A fitted model's guesses for possibly hypothetical materials (not simulated directly)

Task: estimate the ML-r2SCAN+rVV10 result for AgIn(CO3)2 [P21/c].
Answer: estimated bandgap 2.71 eV